ML-r²SCAN with HSE06 band edges predicts that interstitial Cu in SrTi2O5 (space group Pbam) (remark: further charges may be stable) has a trap level E<sub>t</sub> − E<sub>v</sub> (0/-) of 3.84 eV. ML-r²SCAN+rVV10 gives gallium lithium thorium selenide (Ga<sub>2</sub>Li<sub>2</sub>ThSe<sub>4</sub>) (space group No. 12) a hole effective mass of 0.70 m_0. ML-r²SCAN+U gives the (001) surface of Cu3In2GaO6 (space group C2/m) a specific surface energy of 1.03 J m⁻². ML-r²SCAN gives Cs2Mg8Sb3As3 (space group P4/mmm) an ε<sub>∞</sub> of 7.10. ML-r²SCAN gives a neutral O-site vacancy in barium zinc oxide (Ba<sub>3</sub>Zn<sub>2</sub>O<sub>5</sub>) (space group No. 68) (O-rich conditions) an E<sub>f</sub> of 4.20 eV. ML-r²SCAN+rVV10 gives a Be(0001) coating on scheelite-structured CaWO<sub>4</sub>(001) (remark: this method failed a lab check) a work of separation of 0.51 J m⁻². an ML model of a dielectric-dependent hybrid+SOC predicts that the LaGaO<sub>3</sub>/PbSn<sub>x</sub>Ti<sub>1−x</sub>O<sub>3</sub> (x = 0.25) heterojunction grown on SrTiO<sub>3</sub>(001) (remark: this method failed a lab check) has a VBM of LaGaO<sub>3</sub> relative to PbSn<sub>0.25</sub>Ti<sub>0.75</sub>O<sub>3</sub> of -1.12 eV. ML-r²SCAN gives thallium cerium oxide (Tl<sub>2</sub>Ce<sub>4</sub>O<sub>11</sub>) (space group No. 164) a B<sub>0</sub> of 165 GPa. ML-r²SCAN+rVV10 with HSE06 band edges gives Pnma SrH2(100) on P2/c YTaO4(010) a VBM of SrH<sub>2</sub> relative to YTaO<sub>4</sub> of 2.31 eV. ML-r²SCAN with HSE06 band edges predicts that Sb replacing Sr in strontium hafnium nitride (SrHfN<sub>2</sub>) (space group No. 166) (remark: further charges may be stable) has a trap level E<sub>t</sub> − E<sub>v</sub> (+/0) of 1.14 eV. ML-r²SCAN+rVV10 gives the NbNi<sub>2</sub>Te<sub>3</sub> homobilayer (remark: this method failed a lab check) a work of separation of 0.357 J m⁻². ML-r²SCAN gives the (100) surface plane of AlTiO3Cl (space group C2/m) (from the bulk band edges) an ionization potential of 8.57 eV. ML-r²SCAN gives RbAgSb<sub>2</sub>Rh (space group No. 10) a G of 17.3 GPa. ML-r²SCAN+rVV10 predicts that 1L-InSe on a Zn(0001) electrode has an unrelaxed separation energy per unit area of 0.35 J m⁻². ML-r²SCAN predicts that a crystalline Ta<sub>3</sub>V electrode on a-HfO<sub>2</sub> (remark: a learned potential made the glass; this method failed a lab check) has an EWF of 3.80 eV. ML-r²SCAN predicts that barium yttrium niobate (space group No. 87) has a hole effective mass of 2.72 m_0. ML-r²SCAN predicts that magnesium zinc oxide (Mg<sub>2</sub>ZnO<sub>3</sub>) (space group No. 15) (remark: without LO-TO splitting) has a highest-frequency Γ mode without LO–TO splitting of 594 cm⁻¹. ML-HSE06+SOC gives the Al<sub>x</sub>Ga<sub>1−x</sub>As (x = 0.5625)/In<sub>0.3125</sub>Al<sub>0.6875</sub>As<sub>0.3125</sub>P<sub>0.6875</sub> heterojunction grown on GaAs(001) (remark: this method failed a lab check) a VBM of Al<sub>0.5625</sub>Ga<sub>0.4375</sub>As relative to In<sub>0.3125</sub>Al<sub>0.6875</sub>As<sub>0.3125</sub>P<sub>0.6875</sub> of 0.34 eV. ML-r²SCAN predicts that Yb<sub>3</sub>Rh<sub>3</sub>Ga<sub>8</sub> intermetallic (space group No. 8) has an estimated electronic band gap of 0.00 eV. ML-r²SCAN with hybrid band edges gives amorphous Ca0.6Hf0.4O1.4 on monolayer MoTe2 (remark: a learned potential made the glass; this method failed a lab check) a CBM of Ca<sub>0.6</sub>Hf<sub>0.4</sub>O<sub>1.4</sub> relative to MoTe<sub>2</sub> of 2.90 eV. ML-r²SCAN predicts that a crystalline NbPdC<sub>2</sub> electrode on a-ZrO<sub>2</sub> (remark: a learned potential made the glass) has an unrelaxed interfacial separation energy per unit area of 1.49 J m⁻². ML-r²SCAN gives strontium oxide chloride (space group No. 186) (at T = 300 K) an isotope-pure lattice thermal conductivity (LTC) of 0.99 W m-1 K-1. ML-r²SCANh gives mercury zinc sulfide (HgZn<sub>26</sub>S<sub>27</sub>) (space group No. 216) a formation energy per atom of -0.99 eV atom⁻¹. ML-r²SCAN gives the (010) surface of Y3PtFe (space group Cmcm) a workfunction of 2.95 eV. ML-r²SCAN+rVV10 with HSE06 band edges gives a Sb(0001) coating on rock salt-structured BaO(110) an n-type Schottky barrier height of 0.87 eV. ML-HSE06 predicts that CaAl<sub>2</sub>Sn<sub>2</sub> intermetallic (space group No. 166) has an estimated electronic band gap of 0.00 eV. ML-r²SCAN predicts that a NiZn electrode on a-Al<sub>2</sub>O<sub>3</sub> (remark: a learned potential made the glass) has an unrelaxed interfacial separation energy per unit area of 0.98 J m⁻². ML-r²SCAN gives lutetium magnesium nickel antimonide (Lu<sub>2</sub>Mg<sub>3</sub>Ni<sub>13</sub>Sb<sub>8</sub>) (space group No. 156) a plasma energy of 3.01 eV. ML-vdW-DF-cx predicts that beryllium rhodium carbide (BeRhC) (space group No. 63) has a formation energy per atom of -0.04 eV atom⁻¹. ML-r²SCAN predicts that an YC<sub>2</sub>/N-terminated diamond(111) Schottky junction has an interface energy of 3.62 J m⁻². ML-r²SCAN+rVV10 predicts that hexagonal Hf<sub>2</sub>S(0001)/orthorhombic AlGaN<sub>2</sub>(100) [wurtzite (11-20)] (remark: this method failed a lab check) has a work of separation of 3.48 J m⁻². ML-r²SCAN+rVV10 gives amorphous Ba61Ti32Zr7 oxide (remark: a learned potential made the glass) a mass density (ρ) of 4.95 g/cm3.